Machine-learning estimates, not calculations

Q: What does ML-predicted HSE06 give for the 1NN complex of an extra Co atom between lattice sites with the Li_i defect in w-AlN?
A: The binding energy for Co_i(+1) + Li_i(+1) → Co_i–Li_i(+2) is -0.36 eV.